Estimated by a model fitted to DFT

| Crystal | Symmetry | Case | Functional | Result |
|---|---|---|---|---|
| monoclinic ZrO2 | - | interstitial F next to interstitial K | ML-predicted HSE06 | binding energy (positive if they attract) (F_i(0) + K_i(+1) → F_i–K_i(+1)) 0.43 eV |
| β-Ga2O3 | - | Ag on Ga's site next to Mo on Ga's site | estimated HSE06 | fixed-charge binding energy for Ag_Ga(-2) + Mo_Ga(+1) → Ag_Ga–Mo_Ga(-1) 0.97 eV |
| bixbyite In2O3 | - | S-on-O substitution in the first coordination shell of an extra Fe atom between lattice sites | ML-estimated HSE06 | charge-neutral pair binding energy 0.12 eV |
| monoclinic HfO2 | - | 1NN complex of a single C atom replacing O with interstitial Co | ML-estimated HSE06 | binding energy (positive if they attract) (C_O(+1) + Co_i(+2) → C_O–Co_i(+3)) 0.91 eV |
| wurtzite GaN | - | single C interstitial directly beside one As atom in place of a host N atom | ML-HSE06 | charge-conserving binding energy for As_N(0) + C_i(+1) → As_N–C_i(+1) 0.37 eV |
| quartz-type GeO2 | - | complex of Ga at a Ge site and substitutional Ti on the Ge sublattice | surrogate HSE06 | binding energy (positive if they attract) (Fermi level at mid-gap) 0.01 eV |
| hexagonal La2O3 | P-3m1 | C_La substitutional defect with one Si atom in place of a host La atom as its nearest neighbour | ML-predicted HSE06 | binding energy (attraction positive) for C_La(-1) + Si_La(+1) → C_La–Si_La(0) 1.05 eV |
| wurtzite ZnO | P63mc | nearest-neighbor pair of a F_i interstitial and Al substituting for Zn | ML-HSE06 | binding energy evaluated at mid-gap 0.76 eV |
| w-AlN | - | interstitial N next to interstitial Ni | ML-estimated HSE06 | binding energy (positive if they attract) (N_i(-1) + Ni_i(0) → N_i–Ni_i(-1)) 1.05 eV |
| SiGe, ordered as zinc blende (the real alloy is random) | - | first-neighbour pair formed by Ta at a site normally held by Ge and Au substituting for Si | ML-HSE06 | binding energy evaluated at mid-gap 0.94 eV |
| hafnon (HfSiO4) | - | complex of a vacant hafnium site and a silicon vacancy | ML-estimated HSE06 | defect-pair binding energy for v_Hf(-2) + v_Si(0) → v_Hf–v_Si(-2) 1.67 eV |
| rutile TiO2 | P42/mnm | F occupying one O site directly beside Be at an interstitial site | ML-estimated HSE06 | stabilization energy of the pair in F_O(+1) + Be_i(+2) → F_O–Be_i(+3) -0.04 eV |